crystal & symmetry & case & theory & result \\
\hline
orthorhombic Ta2O5 & #65 & - & ML-r²SCAN & estimated ∂E_g/∂(ln V) -1.28 eV \\
orthorhombic NbW3N9O3 & #65 & - & ML-r²SCAN & small-sphere absorption in water over the 400–700 nm range 10.3 μm²/μm³ \\
rock salt-structured TaN (001)/Rh (111) interface & - & - & ML-r2SCAN+rVV10 & equilibrium interfacial distance d_0 2.17 Å \\
monoclinic InCoBr6 & #5 & - & ML-r2SCAN with spin–orbit coupling & valence-band spin-splitting constant 0.1379 eV Å \\
triclinic Mn3IrSi & #1 & - & ML-r²SCAN & luminous transmittance of a 10 nm thick film 21.1 % \\
CaSrAl4 & F-43m & - & ML-r²SCAN & lowest plasmon energy 12.7 eV \\
Ta10AlV9C14 & C2/m & - & ML-r²SCAN & ε″(633 nm) 21.4 \\
η′-Cu6Sn5 (100) on cubic HfN (100), lattice match 2 & - & - & ML-r2SCAN+rVV10 & work function difference (Cu6Sn5 minus HfN) 2.35 eV \\
tetragonal Ba4TaGaNiRhAu10 & #111 & - & ML-r²SCAN & interconnect figure of merit ρλ 26.9 ×10⁻¹⁶ Ω m² \\
monoclinic CoSbF5 & #15 & - & ML-r2SCAN+U & linear pressure coefficient of E_g -5 meV/GPa \\
monoclinic Zr4Zn3Pt2 & #10 & - & ML-r²SCAN & DOS at E_F with SOC 0.66 per eV per atom \\
monoclinic Te2O & #4 & - & ML-r2SCAN+rVV10 & vibrational Helmholtz energy A_vib at 200 K 3.9 meV per atom \\
Cr4InGa2BiTe12 & P21/m & at 300 K & ML-r²SCAN & ρc_v 1.32 MJ/(m³ K) \\
triclinic SrSb5O9 & #1 & - & ML-r2SCAN+rVV10 shifted to the HSE06 gap & direct absorption coefficient at 589 nm 0.7 per μm \\
orthorhombic Y6Ru5Pd & #71 & - & ML-r²SCAN & density of states at the Fermi level 0.493 per eV per atom \\
orthorhombic Ca2Sn2In3 & #63 & - & ML-r²SCAN & unscreened free-electron (Drude) plasma energy 4.04 eV \\